# Values estimated by a neural network for real and hypothetical materials

## Ni2VS4 in P-42m
ML-r2SCAN+rVV10 results
resistivity times mean free path along best axis: 81 ×10⁻¹⁶ Ω m²

## Cr1 F6 Rb2 in I4/mmm, #139
ML-DFT-r2SCAN results
Young's modulus: 23.9 GPa